| formula | functional | remark | work of separation W_sep [J/m²] |
|---|---|---|---|
| cubic LaSb(100)/tetragonal ZnCN2(110) junction | ML-r2SCAN+rVV10 | this method failed a lab check | 0.63 |
| R-3m Sb(0001) on R-3m Sr3P2O8(0001) | ML-r2SCAN+rVV10 | this method failed a lab check | 0.29 |
| monoclinic ZrS3(001)/rhombohedral RbHoSe2(10-14) junction | ML-r2SCAN+rVV10 | this method failed a lab check | 0.32 |
| cubic V3Sb(111)/cubic CdTe(111)B junction | ML-r2SCAN+rVV10 | this method failed a lab check | 2.37 |
| cubic NbO(100)/orthorhombic Cr3C(010) junction | ML-r2SCAN+rVV10 | this method failed a lab check | 5.45 |
| P-1 CaGe2O5(10-1) on P-1 Te3SeO8(001) | ML-r2SCAN+rVV10 | this method failed a lab check | 0.63 |
| P63/mmc La(0001) on P6/mmm AlB2(10-11), fit 3 | ML-r2SCAN+rVV10 | this method failed a lab check | 2.62 |
| cubic RbH(100)/rhombohedral Bi2GeTe4(0001) junction | ML-r2SCAN+rVV10 | this method failed a lab check | 0.19 |
| cubic Au(111)/tetragonal ZrSiS(001) junction | ML-r2SCAN+rVV10 | this method failed a lab check | 0.83 |
| tetragonal In(110)/tetragonal Cu2ZnSnS4(001) junction, lattice match 2 | ML-r2SCAN+rVV10 | this method failed a lab check | 1.17 |
| tetragonal TaRu(110)/TiO2(100) (P4_2/mnm) junction | ML-r2SCAN+rVV10 | this method failed a lab check | 2.43 |
| tetragonal CaMoO4(001)/orthorhombic BiF3(010) junction | ML-r2SCAN+rVV10 | this method failed a lab check | 0.94 |
| hexagonal MoN(10-10)/cubic AlAs(110) junction | ML-r2SCAN+rVV10 | this method failed a lab check | 1.73 |
| hexagonal Hf(10-11)/tetragonal MgSb2O6(001) junction | ML-r2SCAN+rVV10 | this method failed a lab check | 6.38 |
| orthorhombic HfSi(110)/orthorhombic WP2(010) junction | ML-r2SCAN+rVV10 | this method failed a lab check | 2.15 |
| tetragonal KAlF4(001)/tetragonal K2HgO2(001) junction | ML-r2SCAN+rVV10 | this method failed a lab check | 0.50 |
| cubic GaSb(110)/cubic Ge(100) junction | ML-r2SCAN+rVV10 | this method failed a lab check | 1.23 |
| cubic LiF(100)/monoclinic Gd3BiO3(001) junction | ML-r2SCAN+rVV10 | this method failed a lab check | 0.45 |
| P-3m1 PtTe2(0001) on Fm-3m BaF2(110) | ML-r2SCAN+rVV10 | this method failed a lab check | 0.24 |
| I4/mmm Th2N2Te(101) on P63/mmc Nd(0001) | ML-r2SCAN+rVV10 | this method failed a lab check | 1.59 |
| hexagonal MnAs(10-10)/cubic Al(111) junction | ML-r2SCAN+rVV10 | this method failed a lab check | 1.43 |
| monoclinic TiO(20-1)/cubic RuTe2(100) junction | ML-r2SCAN+rVV10 | this method failed a lab check | 1.81 |
| hexagonal CuScO2(11-20)/cubic YZn(100) junction | ML-r2SCAN+rVV10 | this method failed a lab check | 2.41 |
| tetragonal NbP(001)/cubic LaMg2(111) junction, lattice match 3 | ML-r2SCAN+rVV10 | this method failed a lab check | 2.96 |
| cubic MgAl2O4(110)/cubic CaO(100) junction, lattice match 2 | ML-r2SCAN+rVV10 | this method failed a lab check | 1.18 |
| orthorhombic Cs2Se3(110)/hexagonal YSi2(10-10) junction | ML-r2SCAN+rVV10 | this method failed a lab check | 0.45 |
| P-3m1 Hf2N2S(01-11) on Pm-3m ScPt(110), fit 2 | ML-r2SCAN+rVV10 | this method failed a lab check | 1.83 |
| Fm-3m MgO(100) on R-3 CaPdF6(01-12) | ML-r2SCAN+rVV10 | this method failed a lab check | 0.71 |
| cubic LaMg3(111)/tetragonal YVO4(100) junction | ML-r2SCAN+rVV10 | this method failed a lab check | 1.53 |
| tetragonal MoO2(100)/orthorhombic ZnSiN2(100) junction | ML-r2SCAN+rVV10 | this method failed a lab check | 1.72 |
| trigonal Sb2Te(0001)/rhombohedral RbLaSe2(0001) junction | ML-r2SCAN+rVV10 | this method failed a lab check | 0.22 |
| orthorhombic SrNbO3(010)/rhombohedral CsGeI3(11-20) junction, lattice match 2 | ML-r2SCAN+rVV10 | this method failed a lab check | 0.78 |